A fitted model's guesses for known or invented materials (not calculations):

compound & symmetry & theory & interband contribution to ε_2 at 0.5 eV \\
\hline
Zn3Co2La & P6/mmm & ML-DFT (r2SCAN) & 69 \\
SrIrBe2 & Cmcm & ML-DFT (r2SCAN) & 35.0 \\
Au4PtNi5 & P4/mmm & ML-DFT (r2SCAN) & 82 \\
PdSr2P3 & R-3m & ML-DFT (r2SCAN) & 9.1 \\
Au3Mo9Sn8InNb9 & Pm & ML-DFT (r2SCAN) & 54 \\
PdV3N & Pm-3m & ML-DFT (r2SCAN) & 50 \\
Y3Al4Si4 & C2/m & ML-DFT (r2SCAN) & 81 \\
AlCa2Zr & I-4m2 & ML-DFT (r2SCAN) & 42.5 \\
Zn2GeC3 & Imm2 & ML-DFT (r2SCAN) & 5.6 \\
Ca4AgIr & Cmmm & ML-DFT (r2SCAN) & 39.9 \\
AuZn2Sr2 & C2/m & ML-DFT (r2SCAN) & 84 \\
Pt4ZrAu3 & P4/mmm & ML-DFT (r2SCAN) & 43.5 \\
RhNi2Sb & P4/mmm & ML-DFT (r2SCAN) & 28.0 \\
IrMoScTi & F-43m & ML-DFT (r2SCAN) & 63 \\
Au3Zn2Al & Fddd & ML-DFT (r2SCAN) & 76 \\
AuCo2Sb3 & P63/mmc & ML-DFT (r2SCAN) & 44.1 \\
Fe3Zn5V5Mg7Ca & P63/mmc & ML-DFT (r2SCAN) & 77 \\
Rh3CoO6 & R3m & ML-DFT (r2SCAN) & 16.7 \\
Ba2Pt4Ga3Al & P-4m2 & ML-DFT (r2SCAN) & 73 \\
YAs2Ge & P4/mmm & ML-DFT (r2SCAN) & 57 \\
TiCu2Mg & F-43m & ML-DFT (r2SCAN) & 48 \\
Au2Pb3Ni3ZnLa2 & Cmcm & ML-DFT (r2SCAN) & 72 \\
CoPtAl & Cmcm & ML-DFT (r2SCAN) & 46 \\
SrZn2SZr & Imm2 & ML-DFT (r2SCAN) & 32.6 \\
Fe3Cu3Ni3Sn2Pt & Cmmm & ML-DFT (r2SCAN) & 68 \\
Co3IrS8 & C2/m & ML-r²SCAN+rVV10 & 43.2 \\
Cr10VSr10O3 & Immm & ML-DFT (r2SCAN) & 18.8 \\
Mg5CuSc6 & Cmmm & ML-DFT (r2SCAN) & 46 \\
Ca4Pt3Bi8 & P-4m2 & ML-r²SCAN+rVV10 & 97 \\
Al10Cr2Mg & Cmcm & ML-DFT (r2SCAN) & 97 \\
Sn4Cu3IrLa2 & P-4m2 & ML-DFT (r2SCAN) & 65 \\
Zn2Pt2LaBa & P-3m1 & ML-DFT (r2SCAN) & 50 \\